Estimates, from a fitted model

compound | ML-estimated band gap E_g [eV]
Re2SeCl2O11 = 3.22
Cs2SnTe3 = 1.44
EuFe1.9Mn0.1SiS4 = 1.60
KSbAs2Se6 = 1.49
CdScLiS3 = 2.66
Ca2PrNbO6 [P21/c] = 3.84
NiZnMo3S8 = 0.78
KPrSiSe4 = 2.70
Be2SiSnP4 = 1.79
Zr1.86Cu0.8K0.2S4 = 1.14
H6PtCu1.2Na2.8S6 = 2.04
NdAgP2S6 [Cc] = 2.54
BaNb2V2O11 = 2.09
In0.91Ga0.09P = 1.47
Cd2P4S13Ag10 = 2.32
Ge0.85Si0.15Se = 1.31
BaBiS2F = 1.16
RbTl2AsSe2S = 1.61
In0.58Sb1.42Se0.003 = 0.38
PCCl = 4.20
Zn0.85Hg0.15S = 2.62
GaAs0.96P0.04 = 1.45
Ba0.8Sr0.2AgAs = 0.66
InAs0.53Sb0.47 = 0.13